Surrogate-model predictions (not simulated directly):

When Sc₃IrGa₅ (P6̄2m, No. 189) is calculated with ML-DFT (r2SCAN), the plasma frequency is 3.1 eV.

We ran ML-HSE06 with spin–orbit coupling on Zn₀.₃₁₂₅Cd₀.₆₈₇₅S₀.₄₃₇₅Te₀.₅₆₂₅/Mg₀.₅Zn₀.₅Te, strained to CdTe (110) (remark: this method failed a lab check) and found that its ΔEv (first layer relative to the second layer) is 0.1 eV.